Surrogate-model predictions

ML-predicted r²SCAN+rVV10 run on Li(110) on top of MgCO3(10−14) (calcite structure) (remark: this method failed a lab check: a work of adhesion's change between two substrates) finished: work of separation = 0.74 J/m²
ML-predicted r²SCAN+rVV10 run on film of PtGe2(010) on KMgF3(100) (remark: this method failed a lab check: work of separation) finished: work of separation = 0.27 J/m²
ML-predicted r²SCAN+rVV10 run on film of Li2Te(110) on BiO2(11-1) finished: work of separation = 1.07 J/m²
ML-predicted r²SCAN+rVV10 run on film of RhTe(10-11) on Pt(100) finished: work of separation = 2.75 J/m²